KYTi3CN4 (#160), (01-15) slab; ML-DFT (r2SCAN); surface formation energy 1.2 J/m²
CaFeO2 (#113), (110) slab; ML-r2SCAN+U; surface formation energy 1.0 J/m²
Zr3HfC2 (#166), (0001) slab; ML-DFT (r2SCAN); surface formation energy 1.7 J/m²
K2AgBr3 (Pnma), (111) surface; ML-DFT (r2SCAN); surface formation energy 0.2 J/m²